Surrogate-model predictions

Formula  Method  Remark  Result
film of MoSi2-type OsAl2(101) on rhombohedral KLaTe2(01-12)  ML-predicted r²SCAN+rVV10  -  work per unit area to separate the interface into two free surfaces 1 J/m²
film of hexagonal Mo2GaC(10-12) on B2 HoHg(110)  ML-predicted r²SCAN+rVV10  -  work per unit area to separate the interface into two free surfaces 2.78 J/m²
Fm-3m La(100) on I4/m Nb4N5(100)  ML-predicted r²SCAN+rVV10  -  work per unit area to separate the interface into two free surfaces 3.3 J/m²
P4/mbm Mo3B2(110) on I41/amd Sn(101)  ML-predicted r²SCAN+rVV10  -  work per unit area to separate the interface into two free surfaces 3.2 J/m²
Nb(110) on In2O3(01−12) (corundum structure)  ML-predicted r²SCAN+rVV10  this method failed a lab check: a work of adhesion's change between two substrates  reversible work per unit area to separate the interface into two free surfaces 3.37 J/m²
film of hexagonal Hf5Ge3(10-10) on cubic Si(110)  ML-predicted r²SCAN+rVV10  this method failed a lab check: work of separation  work per unit area to separate the interface into two free surfaces 3.58 J/m²
film of face-centered cubic Pb(111) on orthorhombic FeP2(010)  ML-predicted r²SCAN+rVV10  this method failed a lab check: work of separation  work per unit area to separate the interface into two free surfaces 1.23 J/m²
film of cubic Mo3Si(100) on orthorhombic Ca2Si(001)  ML-predicted r²SCAN+rVV10  this method failed a lab check: work of separation  work per unit area to separate the interface into two free surfaces 2.32 J/m²
film of rhombohedral Ni3Se2(01-12) on orthorhombic CaSnO3(010)  ML-predicted r²SCAN+rVV10  this method failed a lab check: work of separation  work per unit area to separate the interface into two free surfaces 0.44 J/m²
film of hexagonal LaGa2(10-11) on cubic FeRh(110)  ML-predicted r²SCAN+rVV10  -  work per unit area to separate the interface into two free surfaces 2.67 J/m²
film of cubic CaSe(100) on body-centered cubic Ag3PO4(100)  ML-predicted r²SCAN+rVV10  -  work per unit area to separate the interface into two free surfaces 1.32 J/m²
film of orthorhombic CaAg(001) on tetragonal Pt2Si(112)  ML-predicted r²SCAN+rVV10  -  work per unit area to separate the interface into two free surfaces 2.84 J/m²